A fitted model's guesses for real and hypothetical materials (not first-principles results).

Calculations on orthorhombic AsNi4O20P3Sr2 (#70) with ML-DFT-HSE06 yield a predicted electronic band gap of 1.54 eV.
With ML-DFT-HSE06, we obtain for orthorhombic Co6In6S3Se2Te9 (#31) a predicted electronic band gap of 1.14 eV.
Calculations on orthorhombic CsFr3S32V20 (#72) with ML-DFT-HSE06 yield a predicted electronic band gap of 1.13 eV.
With ML-DFT-HSE06, we obtain for triclinic Ag3Ba4O6Sb5Se13 (#2) a predicted electronic band gap of 1.43 eV.